{"formula": "Ti2Y2N3", "sg": "C2/m", "case": "(31-1) slab", "xc": "ML-DFT (r2SCAN)", "adsorption energy of Cl by r2SCAN [eV]": -3.04}
{"formula": "Ti3Sr in contact with a-HfO2", "xc": "ML-DFT (r2SCAN)", "remark": "a learned potential made the glass; this method failed a lab check", "effective work function [eV]": 3.24}
{"formula": "Ga5Pt2Mg5", "sg": "C2/m", "case": "(001) slab", "xc": "ML-DFT (r2SCAN)", "work function [eV]": 3.98}
{"formula": "BaF2 (110) (Fm-3m)/RhF3 (0001) (R-3c) junction", "xc": "ML-r²SCAN+rVV10 with HSE06 band edges", "valence offset (film less substrate) [eV]": -1.92}
{"formula": "YRbS2", "sg": "R-3m", "case": "zirconium substituting for yttrium (Zr_{Y})", "xc": "ML-hybrid DFT (HSE06)", "remark": "further charges may be stable", "transition level above valence band (+1/0) [eV]": 2.67}
{"formula": "RhFe3Ge4", "sg": "R3", "case": "(11-20) slab", "xc": "ML-DFT (r2SCAN)", "surface energy [J/m2]": 1.08}
{"formula": "VMg15", "sg": "P-6m2", "case": "neutral vanadium monovacancy (v_{V}), V-rich", "xc": "ML-DFT (r2SCAN)", "formation energy [eV]": 0.44}
{"formula": "Cr(110) on Si-ended La2SiO5(010) (X1 oxyorthosilicate structure)", "xc": "ML-r²SCAN+rVV10 with HSE06 band edges", "electron barrier [eV]": 1.84}
{"formula": "H-terminated diamond (111) contacted by VCoSi", "xc": "ML-DFT (r2SCAN)", "interface energy [J/m²]": 1.65}
{"formula": "monolayer WSi2N4 on AuIn2(111)", "xc": "ML-r²SCAN+rVV10", "unrelaxed work of separation [J/m²]": 0.30}
{"formula": "Ga3Ca", "sg": "P3m1", "case": "(11-21) slab", "xc": "ML-DFT (r2SCAN)", "surface energy [J/m2]": 0.75}
{"formula": "O4RuPt5", "sg": "P4/mmm", "xc": "ML-DFT (r2SCAN)", "shear modulus [GPa]": 63}
{"formula": "SnCu3", "sg": "Pmmn", "case": "(010) slab", "xc": "ML-RPBE", "adsorption energy of H by RPBE [eV]": -0.17}
{"formula": "GeBi3As9O20", "sg": "I23", "case": "lead substituting for bismuth (Pb_{Bi})", "xc": "ML-r²SCAN with HSE06 band edges", "remark": "further charges may be stable", "transition level above valence band (0/-1) [eV]": 1.04}
{"formula": "AgNi23Co8", "sg": "P4/mmm", "xc": "ML-DFT (r2SCAN)", "predicted band gap [eV]": 0.00}
{"formula": "MoTi4CN4", "sg": "I4/mmm", "xc": "ML-DFT (r2SCAN)", "plasma energy in r2SCAN [eV]": 6.01}
{"formula": "Ir8YSr3", "sg": "R3m", "xc": "ML-DFT (r2SCAN)", "plasma frequency [eV]": 3.13}
{"formula": "In2Cd2Hg4Ag2TeS9", "sg": "C2", "xc": "ML-DD-RSH-CAM with spin-orbit coupling", "predicted band gap [eV]": 1.17}
{"formula": "Fr2KTe2Si4O14", "sg": "Cmmm", "xc": "ML-r²SCAN+U", "predicted band gap [eV]": 0.00}
{"formula": "Fe (110) contact to 1L-SnO", "xc": "ML-r²SCAN+rVV10", "unrelaxed work of separation [J/m²]": 1.72}
{"formula": "CuInPt", "sg": "P4mm", "case": "(001) slab", "xc": "ML-DFT (r2SCAN)", "work function [eV]": 4.20}
{"formula": "Sr3In(BO3)3", "sg": "R-3", "xc": "ML-hybrid DFT (HSE06)", "electronic permittivity": 2.98}
{"formula": "AlAs0.8125P0.1875/Al0.0625Ga0.9375P on GaAs(001)", "xc": "ML-HSE06 + spin-orbit coupling", "remark": "this method failed a lab check", "hole barrier from the first layer into the second [eV]": -0.32}
{"formula": "AlSb/Al0.75Ga0.25As0.4375Sb0.5625 heterostructure, strained to In0.375Al0.625As (001)", "xc": "ML-HSE06 + spin-orbit coupling", "remark": "this method failed a lab check", "hole barrier from the first layer into the second [eV]": 0.31}